# ML estimates

Calculations on interstitial Sn in HfSnO4 (P-1) (in the growth that favours it most) with ML-r²SCAN with HSE06 band edges (remark: further charges may be stable) yield a formation energy with the Fermi level at midgap of 2.2 eV.

Calculations on a Cl interstitial in Sc₂WO₆ (P321, trigonal) with an ML model of the study of a defect (r²SCAN, against HSE06's band edges) (remark: further charges may be stable) yield a defect formation energy at mid-gap under the most favorable growth conditions of 4.6 eV.

With an ML model of the study of a defect (r²SCAN+rVV10, against HSE06's band edges, with one trapped carrier's self-interaction removed), we obtain for As incorporated on the Se sublattice in NaAlSe₂ (R-3m, rhombohedral) (remark: further charges may be stable) a defect formation energy at mid-gap under the most favorable growth conditions of 0.9 eV.

With an ML model of the study of a defect (r²SCAN, against HSE06's band edges, with one trapped carrier's self-interaction removed), we obtain for N incorporated on the S sublattice in CsPrCdS₃ (Cmcm, orthorhombic) (remark: further charges may be stable) a defect formation energy at mid-gap under the most favorable growth conditions of 2.5 eV.

Calculations on interstitial Cs in Cs2PdF6 (Fm-3m) (in the growth that favours it most) with ML-r²SCAN with HSE06 band edges (remark: further charges may be stable) yield a formation energy with the Fermi level at midgap of 0.6 eV.

With ML-r²SCAN with HSE06 band edges, we obtain for Li incorporated on the Cd sublattice in cadmium germanium phosphide (I-42d, tetragonal) (at the allowed chemical potentials that minimize its formation energy) (remark: further charges may be stable) a formation energy with the Fermi level at midgap of 0.3 eV.

With ML-r²SCAN+rVV10 with HSE06 band edges, we obtain for a H interstitial in ordered Mg₀.₅Cd₀.₅Se (Cm, monoclinic) (at the allowed chemical potentials that minimize its formation energy) (remark: further charges may be stable) a formation energy with the Fermi level at midgap of 1.7 eV.

Calculations on an Ac-on-I antisite defect in actinium oxyiodide (Imm2, orthorhombic) (at the allowed chemical potentials that minimize its formation energy) with ML-r²SCAN with HSE06 band edges (remark: further charges may be stable) yield a formation energy with the Fermi level at midgap of 1.9 eV.

With ML-r²SCAN with HSE06 band edges, we obtain for Be incorporated on the B sublattice in BaSb₂B₂O₇ (R32, rhombohedral) (at the allowed chemical potentials that minimize its formation energy) (remark: further charges may be stable) a formation energy with the Fermi level at midgap of 1.1 eV.

Calculations on a P monovacancy in SrCa₂P₂ (P-3m1, trigonal) (at the allowed chemical potentials that minimize its formation energy) with ML-r²SCAN+rVV10 with HSE06 band edges (remark: further charges may be stable) yield a formation energy with the Fermi level at midgap of 0.5 eV.

With ML-r²SCAN+rVV10 with HSE06 band edges, we obtain for Er incorporated on the Sc sublattice in BaLiSc₃SnSe₈ (P1, triclinic) (at the allowed chemical potentials that minimize its formation energy) (remark: further charges may be stable) a formation energy with the Fermi level at midgap of 0.1 eV.

Calculations on Al incorporated on the N sublattice in Si₂B₃O₆N (R32, rhombohedral) (at the allowed chemical potentials that minimize its formation energy) with ML-r²SCAN with HSE06 band edges (remark: further charges may be stable) yield a formation energy with the Fermi level at midgap of 5.8 eV.

With an ML model of the study of a defect (r²SCAN+rVV10, against HSE06's band edges), we obtain for a F interstitial in Sc₂OS₂ (Immm, orthorhombic) (remark: further charges may be stable) a defect formation energy at mid-gap under the most favorable growth conditions of 1.2 eV.

Calculations on Tm incorporated on the Mg sublattice in magnesium phosphide (Ia-3, cubic) (at the allowed chemical potentials that minimize its formation energy) with ML-r²SCAN with HSE06 band edges (remark: further charges may be stable) yield a formation energy with the Fermi level at midgap of 0.5 eV.

Calculations on Li incorporated on the Cd sublattice in K₂Cd₃Te₄ (Ibam, orthorhombic) (at the allowed chemical potentials that minimize its formation energy) with ML-r²SCAN with HSE06 band edges (remark: further charges may be stable) yield a formation energy with the Fermi level at midgap of -0.1 eV.

Calculations on interstitial Se in Tl2BaSe2 (R-3m) (in the growth that favours it most) with ML-r²SCAN+rVV10 with HSE06 band edges (remark: further charges may be stable) yield a formation energy with the Fermi level at midgap of 1.0 eV.

Calculations on interstitial As in CsNaCuAs (P21/m) (in the growth that favours it most) with ML-r²SCAN+rVV10 with HSE06 band edges (remark: further charges may be stable) yield a formation energy with the Fermi level at midgap of 1.6 eV.

Calculations on N incorporated on the Se sublattice in CdBeSe₂ (I-42d, tetragonal) (at the allowed chemical potentials that minimize its formation energy) with ML-r²SCAN with HSE06 band edges (remark: further charges may be stable) yield a formation energy with the Fermi level at midgap of 2.2 eV.

Calculations on Li incorporated on the Cd sublattice in Ag₄CdSi₂S₇ (Cc, monoclinic) (at the allowed chemical potentials that minimize its formation energy) with ML-r²SCAN with HSE06 band edges (remark: further charges may be stable) yield a formation energy with the Fermi level at midgap of -0.4 eV.

Calculations on a Sr monovacancy in SrAcSbSe (R3m, rhombohedral) (at the allowed chemical potentials that minimize its formation energy) with ML-r²SCAN+rVV10 with HSE06 band edges (remark: further charges may be stable) yield a formation energy with the Fermi level at midgap of 2.2 eV.

With ML-r²SCAN with HSE06 band edges, we obtain for F incorporated on the S sublattice in CuCdGaS₃ (Cm, monoclinic) (at the allowed chemical potentials that minimize its formation energy) (remark: further charges may be stable) a formation energy with the Fermi level at midgap of 1.1 eV.

Calculations on F incorporated on the O sublattice in CaNb₂O₄ (Pbcm, orthorhombic) (at the allowed chemical potentials that minimize its formation energy) with ML-r²SCAN with HSE06 band edges (remark: further charges may be stable) yield a formation energy with the Fermi level at midgap of 1.7 eV.

With ML-r²SCAN with HSE06 band edges, we obtain for an As-on-S antisite defect in CuGa₂AsS₂ (I-4m2, tetragonal) (at the allowed chemical potentials that minimize its formation energy) (remark: further charges may be stable) a formation energy with the Fermi level at midgap of 0.6 eV.

Calculations on Sn incorporated on the Ge sublattice in germanium monosulfide (Pnma, orthorhombic) (at the allowed chemical potentials that minimize its formation energy) with ML-r²SCAN+rVV10 with HSE06 band edges (remark: further charges may be stable) yield a formation energy with the Fermi level at midgap of 0.3 eV.